# Machine-learning estimates

ML-r2SCAN+rVV10 run on Tl2PdSnSe4 in I4/mcm finished: orientation-averaged linear expansion coefficient α(300 K) = 20.8 ×10⁻⁶ K⁻¹
ML-r2SCAN+rVV10 run on In4SbTa8 in #8 finished: bulk modulus K = 145 GPa